ML-r2SCAN+U shifted to the HSE06 gap predicts that triclinic MnHfGa2O6 (P1) has an onset of direct absorption at 1 per μm of 4.0 eV. ML-r2SCAN shifted to the HSE06 gap gives YScO2Te (P21/m) an onset of direct absorption at 1 per μm of 3.0 eV. ML-r2SCAN+rVV10 shifted to the HSE06 gap predicts that monoclinic C2H8N6MnS2 (P21/c) has an onset of direct absorption at 1 per μm of 4.4 eV. ML-r2SCAN shifted to the HSE06 gap gives monoclinic Lu2BeO4 (C2/m) an onset of direct absorption at 1 per μm of 6.0 eV. ML-r2SCAN+rVV10 shifted to the HSE06 gap gives Cs2Na3YbYAtBr12 (P-1) an onset of direct absorption at 1 per μm of 1.5 eV. ML-r2SCAN+rVV10 shifted to the HSE06 gap predicts that monoclinic CsSr2YBr8 (P2/m) has an onset of direct absorption at 1 per μm of 5.4 eV. ML-r2SCAN+rVV10 shifted to the HSE06 gap predicts that Lu2VBr6 (C2/m) has an onset of direct absorption at 1 per μm of 2.8 eV. ML-r2SCAN+rVV10 shifted to the HSE06 gap gives rhombohedral K2PbHgBr6 (R-3) an onset of direct absorption at 1 per μm of 2.8 eV.